Task: estimate the ML-DFT-r2SCAN result for Ni7Sn8 [P2/m].
Answer: lowest plasmon energy 15.3 eV

Task: estimate the ML-DFT-r2SCAN result for HoV₁₀B₂₄MoN₂ [Cm].
Answer: lowest plasmon energy 22.3 eV

Q: What does ML-DFT-r2SCAN give for Sr₃Ga₈ [Immm]?
A: The lowest plasmon energy is 12.3 eV.

Task: estimate the ML-DFT-r2SCAN result for Ga₄AgIn₅ [P4/mmm].
Answer: lowest plasmon energy 12.1 eV

Task: estimate the ML-DFT-r2SCAN result for Sr₁₄Zr₈Mn₇Os₃ [P3m1].
Answer: lowest plasmon energy 9.6 eV

Q: What does ML-DFT-r2SCAN give for Zr₄InC₂Te [P6̄m2]?
A: The lowest plasmon energy is 17.4 eV.

Task: estimate the ML-DFT-r2SCAN result for SrPt2 [Fd-3m].
Answer: lowest plasmon energy 11.9 eV

Task: estimate the ML-DFT-r2SCAN result for Ru₂In₃Si₂ [C2/m].
Answer: lowest plasmon energy 16.0 eV

Task: estimate the ML-DFT-r2SCAN result for Sr₂Ca₆Zr₂Ga₂Ag₃ [P3].
Answer: lowest plasmon energy 10.6 eV

Task: estimate the ML-DFT-r2SCAN result for La3InAl [Cmcm].
Answer: lowest plasmon energy 11.3 eV

Task: estimate the ML-DFT-r2SCAN result for Mg₁₀Zn₃In₂Ir [Cmmm].
Answer: lowest plasmon energy 11.6 eV

Task: estimate the ML-DFT-r2SCAN result for LaZrSb₁₇ [R3m].
Answer: lowest plasmon energy 15.4 eV